Properties predicted by machine learning (not simulated directly):

[ML-r2SCAN shifted to the HSE06 gap] trigonal BaHf(AsO4)2 [P-3]: ideal solar cell efficiency for a 0.5 μm thick absorber with direct absorption only = 0.0 %
[ML-r2SCAN shifted to the HSE06 gap] triclinic Ag3(AsO4)2 [P1]: ideal solar cell efficiency for a 0.5 μm thick absorber with direct absorption only = 26.9 %
[ML-r2SCAN+rVV10 shifted to the HSE06 gap] orthorhombic Cu3P4Se3I3 [Pnma]: ideal solar cell efficiency for a 0.5 μm thick absorber with direct absorption only = 11.3 %
[ML-r2SCAN shifted to the HSE06 gap] NaY2SbO6 [P21/c]: ideal solar cell efficiency for a 0.5 μm thick absorber with direct absorption only = 0.0 %
[ML-r2SCAN+rVV10 shifted to the HSE06 gap] orthorhombic Te8O [Pca2_1]: ideal solar cell efficiency for a 0.5 μm thick absorber with direct absorption only = 16.2 %
[ML-r2SCAN+rVV10 shifted to the HSE06 gap] Sr2SnAs2 [Cmc21]: ideal solar cell efficiency for a 0.5 μm thick absorber with direct absorption only = 18.3 %
[ML-r2SCAN+rVV10 shifted to the HSE06 gap] Cs2HgAuCl6 [C2/m]: ideal solar cell efficiency for a 0.5 μm thick absorber with direct absorption only = 21.9 %
[ML-r2SCAN+rVV10 shifted to the HSE06 gap] monoclinic Rb3YPu2S6 [C2/m]: ideal solar cell efficiency for a 0.5 μm thick absorber with direct absorption only = 7.4 %
[ML-r2SCAN shifted to the HSE06 gap] Rb2Si3O7 [P21/c]: ideal solar cell efficiency for a 0.5 μm thick absorber with direct absorption only = 0.0 %
[ML-r2SCAN+rVV10 shifted to the HSE06 gap] tetragonal InGaAg2Te2Se2 [I4_1/a]: ideal solar cell efficiency for a 0.5 μm thick absorber with direct absorption only = 31.4 %
[ML-r2SCAN+rVV10 shifted to the HSE06 gap] triclinic Nb2Po3SbBr3Cl [P-1]: ideal solar cell efficiency for a 0.5 μm thick absorber with direct absorption only = 25.3 %
[ML-r2SCAN shifted to the HSE06 gap + SOC] Sr5Bi2OS [P4/mmm]: ideal solar cell efficiency for a 0.5 μm thick absorber with direct absorption only = 25.6 %